Estimates for ideal, clean interfaces

ML-r2SCAN+rVV10 gives Cr(100) on Ir2P(100) a work of separation (WoS) of 5.58 J/m^2.

ML-r2SCAN+rVV10 gives Pm-3m YPt3(100) on P42/mnm RuO2(110) a work of separation (WoS) of 2.95 J/m^2.

ML-r2SCAN+rVV10 gives Ca(110) on NdS2(100) (remark: this method failed a lab check: work of separation) a work of separation (WoS) of 1.38 J/m^2.

ML-r2SCAN+rVV10 predicts that LuS(100) on MgCu2(100) has a work of separation (WoS) of 1.62 J/m^2.

ML-r2SCAN+rVV10 predicts that Ag(110) on CaNb2O4(100) (remark: this method failed a lab check: work of separation) has a work of separation (WoS) of 1.25 J/m^2.

ML-r2SCAN+rVV10 gives P21/m MoTe2(001) on P63/mmc Ti(0001) a work of separation (WoS) of 2.09 J/m^2.

ML-r2SCAN+rVV10 gives HfC(001) with a Bi(0001) overlayer (remark: this method has passed no lab check, and failed one on pairs that react) an interfacial cleavage energy of 0.75 J/m^2.

ML-r2SCAN+rVV10 gives Ti3Se4(10-10) on Mo3Si(100) a work of separation (WoS) of 2.46 J/m^2.